Machine-learning estimates for real and hypothetical materials (not calculations):

Calculations on amorphous aluminum silicon oxynitride (Al0.59Si0.41O1.057N0.432) with an ML model of a learned potential yield a density of 2.81 g/cc.
With an ML model of a learned potential, we obtain for a-Al0.44Mg0.38Ta0.18Ox a density of 4.32 g/cc.
With an ML model of a learned potential, we obtain for a-Te0.59Sc0.18Si0.16Ge0.07 a density of 4.49 g/cc.
With an ML model of a learned potential, we obtain for amorphous Al20.1Si9.9Y9.5O53.3N7.3 a density of 3.46 g/cc.
Calculations on amorphous Ge28S14Te58 with an ML model of a learned potential yield a density of 4.89 g/cc.
With an ML model of a learned potential, we obtain for a-Ge0.37Te0.37As0.2Sb0.06 a density of 5.29 g/cc.
With an ML model of a learned potential, we obtain for amorphous Se83Sr17 oxynitride with 16% N a density of 3.90 g/cc.
With an ML model of a learned potential, we obtain for amorphous Al56Sc44 oxynitride with 35% N a density of 3.43 g/cc.
Calculations on a-Se0.57Ge0.23Si0.2 with an ML model of a learned potential yield a density of 3.79 g/cc.
Calculations on a-Si0.61Sc0.28Ta0.11Ox with an ML model of a learned potential yield a density of 3.17 g/cc.
Calculations on a-As0.31Se0.29S0.27Si0.13 with an ML model of a learned potential yield a density of 3.19 g/cc.
With an ML model of a learned potential, we obtain for amorphous Sr56Si44 oxide a density of 3.72 g/cc.
With an ML model of a learned potential, we obtain for a-Si0.66Y0.19Al0.12Ti0.03Ox a density of 2.81 g/cc.
Calculations on a-Se0.55Ge0.45 with an ML model of a learned potential yield a density of 4.56 g/cc.
With an ML model of a learned potential, we obtain for a-Si0.82Ta0.13Ti0.05Ox a density of 2.84 g/cc.
Calculations on a-Ti0.38Mg0.3Si0.17Ta0.15Ox with an ML model of a learned potential yield a density of 4.33 g/cc.